A fitted model's guesses for real and hypothetical materials (not first-principles results).

At the ML-HSE06 hybrid DFT level, Cl_S in Sr2P2S6 (P21/c) (remark: further charges may be stable) shows a transition level above valence band (+1/0) of 2.15 eV.